Learned estimates of DFT results (not simulated directly):

Task: estimate the ML-r²SCAN+U result for BaNi(SO4)2 (R-3) (at 300 K).
Answer: isotopically pure lattice thermal conductivity 3 W m-1 K-1